Output of a DFT surrogate for real and hypothetical materials (not first-principles results).

According to ML-r²SCAN, NaLaSi(CN₂)₄ (P2₁2₁2) has a static ε_r of 7.5. At the ML-r²SCAN level, a neutral missing Sc atom in Sc₆NbFe₃Co₂Sn₃ (P1) (scandium-rich environment) shows a defect formation energy of 1.90 eV.